Estimated by a model fitted to DFT

When a complex of Al on the Si sublattice and the Cl_C substitutional defect at nearest-neighbour separation in 3C-SiC is calculated with ML-estimated HSE06 (remark: shallow levels aren't counted), the energy of the +1/0 transition below the conduction band bottom is 0.16 eV.

We ran ML-estimated HSE06 on a single Lu atom replacing Hf paired with a single Hf vacancy at nearest-neighbour distance in HfO2 (Pca21) (remark: shallow levels aren't counted) and found that its transition level above valence band (-3/-5) is 2.18 eV.